Estimated by a model fitted to DFT

ZrS(001) grown on Mg2NF(001)
functional: estimated r2SCAN+rVV10
remark: this method failed a lab check: work of separation
W_sep: 0.7 J/m2

Rh2S3(100) grown on Sr2In2O5(100)
functional: estimated r2SCAN+rVV10
W_sep: 1.6 J/m2

Rh(001)/O-terminated delafossite-structured PtCoO2(01−11) interface
functional: estimated r2SCAN+rVV10
remark: this method has passed no lab check, and failed one on pairs that react
W_sep: 2.8 J/m2

Mg2Ge(111) grown on RbHoS2(0001)
functional: estimated r2SCAN+rVV10
W_sep: 0.2 J/m2

Y(0001)/rock salt-structured VN(110) interface
functional: estimated r2SCAN+rVV10
remark: this method has passed no lab check, and failed one on pairs that react
W_sep: 3.8 J/m2

IrO2(100) grown on BiGaO3(001)
functional: estimated r2SCAN+rVV10
remark: this method failed a lab check: work of separation
W_sep: 1.6 J/m2

Ta5B6(010) grown on LaPb3(100)
functional: estimated r2SCAN+rVV10
W_sep: 2.8 J/m2

Co(0001)/orthorhombic perovskite-structured LaScO3(001) interface
functional: estimated r2SCAN+rVV10
remark: this method failed a lab check: a work of adhesion's change between two substrates
W_sep: 1.5 J/m2

P63/mmc Ti3Al(10-10) on P6/mmm HfB2(10-11)
functional: estimated r2SCAN+rVV10
W_sep: 4.2 J/m2

Pd2Si(10-10) grown on hexagonal C(0001)
functional: estimated r2SCAN+rVV10
W_sep: 0.5 J/m2

C2/m TaSb2(10-1) on Pnma TiB(101)
functional: estimated r2SCAN+rVV10
W_sep: 2.9 J/m2

ScAl3(100) grown on V3Sb(110)
functional: estimated r2SCAN+rVV10
W_sep: 4.4 J/m2

Ir2Si(100) grown on β-Co(110)
functional: estimated r2SCAN+rVV10
W_sep: 4.6 J/m2

Bi(01-12) grown on Ag2BaSnSe4(001)
functional: estimated r2SCAN+rVV10
remark: this method failed a lab check: work of separation
W_sep: 0.3 J/m2

Ge(100) grown on KLaS2(10-14)
functional: estimated r2SCAN+rVV10
W_sep: 0.7 J/m2

P4/mmm MnGa(001) on Pnma Co2Si(100)
functional: estimated r2SCAN+rVV10
W_sep: 4.8 J/m2

Nb3Si(110) grown on V5Si3(101)
functional: estimated r2SCAN+rVV10
W_sep: 4.9 J/m2

Be(10-10) grown on hexagonal La(0001)
functional: estimated r2SCAN+rVV10
W_sep: 3 J/m2

RuO2(100) grown on TlBr(110)
functional: estimated r2SCAN+rVV10
remark: this method failed a lab check: work of separation
W_sep: 0.6 J/m2

P3112 V6C5(0001) on R-3 ZnGeO3(0001)
functional: estimated r2SCAN+rVV10
remark: this method failed a lab check: work of separation
W_sep: 1.3 J/m2

Au(001) on W-ended W2B(001) (CuAl2 structure)
functional: estimated r2SCAN+rVV10
remark: this method has passed no lab check, and failed one on pairs that react
W_sep: 4 J/m2

YB12(110) grown on Na2O(110)
functional: estimated r2SCAN+rVV10
remark: this method failed a lab check: work of separation
W_sep: 2.2 J/m2

Ti2InN(0001) grown on tetragonal YSi2(103)
functional: estimated r2SCAN+rVV10
W_sep: 3.5 J/m2

Lu(0001) grown on Fe(110)
functional: estimated r2SCAN+rVV10
W_sep: 3.9 J/m2